Estimates, from a fitted model

compound | ML-estimated bulk modulus [GPa]
Ca$_{4}$Se$_{4}$O$_{3}$ is 55
Ni$_{0.96}$Ti$_{2.95}$Hf$_{0.05}$S$_{6}$ is 71
Ta0.14W0.86B is 350
As2Sr2O5 is 49
Ag$_{2}$Ir$_{3}$C is 210
Tm$_{2}$Ru$_{2}$O$_{7}$ is 200
Cr$_{5}$SiB$_{2}$ is 220
Na2Ca0.85Zn0.15S2O8 is 45